Learned estimates of DFT results for known or invented materials (not calculations)

Formula, Symmetry, System, Method, Remark, Result
Ag3Zn3Al2, C2/m, -, ML-r2SCAN meta-GGA, -, K0 98 GPa
"Si–Y–O–N glass (32.4 at.% Si, 4.8 at.% Y, 43.9 at.% O and 18.8 at.% N)", -, -, ML-r2SCAN meta-GGA, a learned potential made the glass, energy of formation (E_form) -2.4 eV/atom
BeAl2Se4, Fd-3m, (100) surface, an ML model of the study of adsorption in HSE06 (starting from r2SCAN's structures), -, DFT-HSE06 adsorption energy of atomic hydrogen 0.6 eV
La₇Co₂Cu₆Au, No. 115, (001) face, ML-r2SCAN meta-GGA, -, WF 2.9 eV
Mn2AlSnGe, Pmma, -, ML-r2SCAN meta-GGA, -, formation energy from the elements -0.1 eV/atom
amorphous Ge48Si52, -, -, ML-r2SCAN+D3, a learned potential made the glass, estimated band gap Eg excluding band-tail states 1.6 eV
Ra₂Ag₂O₅, No. 33, -, ML-HSE06 hybrid DFT, -, estimated electronic band gap 2.7 eV
Ru₈Zn₂Ni, No. 12, -, ML-r2SCAN meta-GGA, -, ωp 3.3 eV
barium metaniobate, No. 14, "single Nb ↔ Ba site swap, charge: 0", ML-r2SCAN meta-GGA, -, close anti-site pair energy 5.1 eV
As3SiN4, P-6m2, -, ML-r2SCAN meta-GGA, -, bulk resistivity at room temperature 25 uOhm cm
Ta₂VFe₃, No. 194, -, ML-r2SCAN meta-GGA, -, formation energy from the elements -0.1 eV/atom
CoNbTe₄ (2L), -, -, ML-r2SCAN+rVV10, this method failed a lab check, work of adhesion 0.37 J/m^2
cadmium germanium diarsenide, No. 122, (110) face, ML-r2SCAN+rVV10, -, E_vac − E_VBM 5.2 eV
YScSi2O7, C2, at 300 K, ML-r2SCAN meta-GGA, -, lattice thermal conductivity κl in the absence of isotopic disorder 7 W/(m K)
manganese(II) pyrovanadate, No. 15, -, ML-r2SCAN+rVV10, -, estimated electronic band gap 1.2 eV
Y4CAs, C2/c, (111) surface, ML-r2SCAN+rVV10, -, WF 3.0 eV
Bi₃AsSe₂, No. 164, "V_Se migration, path: the easiest", ML-r2SCAN on a learned potential's paths, -, diffusion barrier 1.3 eV
TiIn₂Sn, No. 10, "neutral Ti vacancy (V_Ti), under titanium-rich conditions", ML-r2SCAN meta-GGA, -, defect formation enthalpy ΔHf 0.9 eV
wurtz-stannite Ag₂CdSiS₄, -, Pd atom occupying an Ag lattice site (Pd_Ag), "an ML model of the study of a defect (r2SCAN, against HSE06's band edges)", further charges may be stable, "energy of formation of the defect with the Fermi energy at the gap centre, in the growth limit that favours it 1.0 eV"
Tl2SeO3, P-3m1, -, "ML-HSE06, on the structure from r2SCAN+rVV10", -, high-frequency dielectric constant (HSE06) 4.5
CaBi₂ZrS₆, No. 11, Ca vacancy (V_Ca), ML-DD-RSH-CAM, further charges may be stable, E(0/-) - E_VBM 0.2 eV
La6CuGe2, P-62m, -, ML-r2SCAN meta-GGA, -, formation energy from the elements -0.5 eV/atom
β-(InₓGa₁₋ₓ)₂O₃ (x = 0.25)/β-AlGaO₃ on β-Ga₂O₃(001), -, -, an ML model of a dielectric-dependent hybrid + SOC, this method failed a lab check, band offset VBM(β-In₀.₅Ga₁.₅O₃) − VBM(β-AlGaO₃) 0.2 eV
Cmcm YGe3(021) on Ibam SiSe2(010), -, -, ML-r2SCAN+rVV10 with HSE06 band edges, this method failed a lab check, n-type Schottky barrier 0.6 eV